ML-r2SCAN+rVV10 predicts that a neutral Na vacancy in NaBeSb (P63/mmc) (Na-rich) has an E_form of 1.59 eV.